Estimated by a model fitted to DFT

Compound; Symmetry; System; Method; Remark; Result
sinoite (Si2N2O); -; carbon–zinc complex (C_i–Zn_Si); surrogate HSE06; shallow levels aren't counted; charge-state transition level (0/+1) under the CBM 5.5 eV
rhombohedral YOF; -; Sb_i migration, -1 charge state; estimated HSE06; -; migration barrier 1.15 eV
θ-Al2O3; -; Ni_i migration, +1 charge state; estimated HSE06; -; migration barrier 0.13 eV
SiC; P63mc; Re migration by the vacancy mechanism, 4H, on C's site, paired with a vacancy of C, charge -1; ML-HSE06; -; migration barrier 4.36 eV
diamond (C); -; lithium–phosphorus complex (Li_i–P_C); estimated HSE06; shallow levels aren't counted; charge-state transition level (0/+2) referenced to the VBM 2.85 eV
zinc-blende ZnS; F-43m, no. 216; Mn interstitial defect neighboring a B-on-Zn substitution; ML-HSE06; shallow levels aren't counted; charge-state transition level (0/+1) referenced to the VBM 2.44 eV
InGaZnO4; P2/m, monoclinic; zirconium–silicon complex (ZrIn–SiIn), alloy in an ordered configuration; ML-predicted HSE06; -; complex binding energy (positive if bound) for Si_In[+1] + Zr_In[+1] -> (Si_In–Zr_In)[+2] -0.06 eV
α-quartz GeO2; -; hydrogen–chlorine complex (H_i–Cl_O); estimated HSE06; -; complex binding energy (positive if bound) for E_F = E_v + E_g/2 -0.51 eV
zircon-type ZrSiO4; -; sodium–hafnium complex (Na_i–Hf_Zr); estimated HSE06; -; complex binding energy (positive if bound) for Hf_Zr[0] + Na_i[+1] -> (Hf_Zr–Na_i)[+1] 0.07 eV
m-ZrO2; -; oxygen–arsenic complex (O_i–As_Zr); surrogate HSE06; shallow levels aren't counted; charge-state transition level (+1/+2) referenced to the VBM 0.92 eV
wurtzite BeO; P63mc; Ba on Be's site next to a vacancy of Be; estimated HSE06; shallow levels aren't counted; charge-state transition level (−1/0) referenced to the VBM 2.69 eV
monoclinic Ga2O3; -; manganese–lutetium complex (Mn_i–Lu_Ga); estimated HSE06; -; complex binding energy (positive if bound) for n-type limit, E_F = E_c 0.12 eV